| crystal | space group | case | method | remark | result |
|---|---|---|---|---|---|
| TiSi<sub>2</sub>(010) (Cmcm)/SrN<sub>2</sub>O<sub>6</sub>(100) (Pa-3) interface, lattice match 2 | - | - | ML-r2SCAN+rVV10 | this method failed a lab check | work of separation 2.55 J/m² |
| Pm-3m Ba3SnO(111) on Fm-3m RbF(100) | - | - | ML-r2SCAN+rVV10 with HSE06 band edges | this method failed a lab check | electron barrier 0.97 eV |
| Sr<sub>2</sub>Ag<sub>2</sub>Al | Cm, no. 8 | - | ML-r2SCAN | - | plasma frequency 3.11 eV |
| Gd<sub>2</sub>ZrO<sub>5</sub> | Cmcm, no. 63 | - | ML-G0W0 with spin-orbit coupling | - | estimated band gap 6.04 eV |
| ZnAl<sub>3</sub>TiN<sub>5</sub> | P2<sub>1</sub>, no. 4 | - | ML-r2SCAN | without LO-TO splitting | highest zone-center phonon frequency 816 cm-1 |
| NdN(100) (Fm-3m)/Sb<sub>2</sub>Te<sub>2</sub>Se(0001) (R-3m) interface | - | - | ML-r2SCAN+rVV10 | this method failed a lab check | work of separation 0.50 J/m² |
| LuHf<sub>4</sub>N<sub>6</sub> | C2/m, no. 12 | - | ML-r2SCAN | - | formation energy -1.91 eV/atom |
| Mo alloyed with C (T = 500 K) | - | - | ML-r2SCAN | - | free energy of segregation to grain boundaries -2.28 eV |
| BaB4Se7 | Pmn21 | - | ML-HSE06 | - | estimated band gap 3.08 eV |
| Ca<sub>3</sub>Mg<sub>2</sub>Ga | Cmmm, no. 65 | - | ML-r2SCAN | - | shear modulus 19.3 GPa |
| TiBeSi | P6<sub>3</sub>/mmc, no. 194 | - | ML-r2SCAN | - | phonon-limited resistivity at 300 K 14.0 μΩ cm |
| Mo2MnB2 | Cmmm | (010) surface | ML-r2SCAN | - | work function 4.36 eV |
| C<sub>4</sub>H<sub>6</sub>N<sub>2</sub>O | Fdd2, no. 43 | - | ML-r2SCAN | - | hole mass 6.1 m_e |
| 6H-SiC(000-1) covered by TiB | - | - | ML-r2SCAN | - | interface energy 1.62 J/m² |
| AlGe<sub>2</sub>N<sub>3</sub> | P3m1, no. 156 | - | ML-r2SCAN+rVV10 | - | bulk modulus 134 GPa |
| LaY<sub>2</sub>Ir (001) surface | Pnma, no. 62 | - | ML-BEEF-vdW, on RPBE's structures | - | adsorption energy of H by BEEF-vdW -0.81 eV |
| BaGe2O4 | Pna21 | interstitial Ge | ML-HSE06 | further charges may be stable | transition level above valence band (+1/0) 2.61 eV |
| Bi<sub>2</sub>Ge<sub>3</sub>Te<sub>6</sub> (0001) surface | R3m, no. 160 | - | ML-optB86b-vdW | - | surface energy 0.14 J/m2 |
| In<sub>2</sub>AlCrSe<sub>6</sub> (20-1) surface | C2/c, no. 15 | from the bulk band edges | ML-HSE06 | - | ionization energy 6.17 eV |
| AlZr<sub>6</sub>N<sub>3</sub> (103) surface | P2<sub>1</sub>/m, no. 11 | - | ML-r2SCAN | - | work function 3.77 eV |
| Zr<sub>2</sub>Au (113) surface | Fddd, no. 70 | - | ML-r2SCAN | - | surface energy 1.70 J/m2 |
| Mg<sub>2</sub>Ru<sub>5</sub>InSi<sub>2</sub> | P4/mbm, no. 127 | - | ML-r2SCAN | - | estimated band gap 0.00 eV |
| Ba<sub>3</sub>SrSb<sub>2</sub>O<sub>9</sub> | C2/c, no. 15 | - | ML-r2SCAN | - | static dielectric constant 20.5 |
| bilayer of NbFe<sub>2</sub>O<sub>3</sub> | - | - | ML-r2SCAN+rVV10 | this method failed a lab check | work of separation 0.409 J/m² |